Rough figures, taken from calculations and perturbed at random

According to approximate HSE, a P–P defect pair (P$_{Si}$–P$_{Si}$) in hafnon (hafnium silicate) (remark: some electrons of P_Si–P_Si(-4) may be the host's own; P_Si–P_Si(-4) may not be converged; some electrons of P_Si–P_Si(-6) may be the host's own; P_Si–P_Si(-6) may not be converged; the host may rearrange around P_Si–P_Si(-6)) has a charge-state transition level (4−/6−) referenced to the VBM of 6.39 eV.
At the approximate HSE level, a N–La defect pair (N$_{O}$–La$_{Hf}$) in monoclinic HfZrO$_{4}$ (HZO) in Pc, monoclinic (atomically ordered alloy) (remark: La_Hf–N_O(+4) has rearranged away from the named sites; La_Hf–N_O(+4) may not be converged) shows a charge-state transition level (4+/2+) referenced to the VBM of 1.37 eV.
According to approximate HSE, an Y–F defect pair (Y$_{Zr}$–F$_{O}$) in zircon-type ZrSiO$_{4}$ (remark: the host may rearrange around F_O–Y_Zr(-2)) has a charge-state transition level (0/2−) referenced to the VBM of 5.68 eV.
At the approximate HSE level, a Cu–Ca defect pair (Cu$_{i}$–Ca$_{Hf}$) in monoclinic hafnia shows a charge-state transition level (+/0) referenced to the VBM of 0.51 eV.
According to approximate HSE, an O–C defect pair (O$_{N}$–C$_{N}$) in wurtzite gallium nitride has a charge-state transition level (+/0) referenced to the VBM of 0.03 eV.
According to approximate HSE, a Si–C defect pair (Si$_{B}$–C$_{N}$) in h-boron nitride (remark: C_N–Si_B(-2) may not be converged) has a charge-state transition level (0/2−) referenced to the VBM of 4.86 eV.
According to approximate HSE, a F–C defect pair (F$_{i}$–C$_{i}$) in diamond cubic silicon has a charge-state transition level (0/−) referenced to the VBM of 0.87 eV.
According to approximate HSE, a Cl-for-C substitution in 4H-silicon carbide has a charge-state transition level (0/−) referenced to the VBM of 2.94 eV.
At the approximate HSE level, a H–Ca defect pair (H$_{i}$–Ca$_{Y}$) in C-type yttria shows a charge-state transition level (0/2−) referenced to the VBM of 3.53 eV.
According to approximate HSE, a H–Mg defect pair (H$_{i}$–Mg$_{Al}$) in rhombohedral perovskite LAO has a charge-state transition level (+/0) referenced to the VBM of 0.03 eV.
According to approximate HSE, a vacancy–vacancy defect pair (V$_{Si}$–V$_{O}$) in alpha-quartz silica in P3$_{2}$21, trigonal has a charge-state transition level (0/−) referenced to the VBM of 4 eV.
According to approximate HSE, a H–Cl defect pair (H$_{i}$–Cl$_{O}$) in m-zirconium dioxide has a charge-state transition level (2+/0) referenced to the VBM of 4.11 eV.
At the approximate HSE level, a Ge-for-Al substitution in corundum (aluminum oxide) shows a charge-state transition level (+/−) referenced to the VBM of 6.08 eV.
At the approximate HSE level, a vacancy–S defect pair (V$_{C}$–S$_{C}$) in diamond (carbon) shows a charge-state transition level (0/−) referenced to the VBM of 3.95 eV.
According to approximate HSE, a vacancy–Zn defect pair (V$_{Ga}$–Zn$_{Ga}$) in zincblende gallium arsenide (remark: Zn_Ga–v_Ga(0) can rearrange into a lower defect; the host may rearrange around Zn_Ga–v_Ga(0); the host may rearrange around Zn_Ga–v_Ga(-1); Zn_Ga–v_Ga can rearrange into a lower defect) has a charge-state transition level (0/−) referenced to the VBM of 0.59 eV.
At the approximate HSE level, a vacancy–O defect pair (V$_{N}$–O$_{N}$) in w-aluminum nitride shows a charge-state transition level (0/−) referenced to the VBM of 4.41 eV.
At the approximate HSE level, a N–N defect pair (N$_{O}$–N$_{O}$) in argutite (germania) shows a charge-state transition level (0/−) referenced to the VBM of 2.34 eV.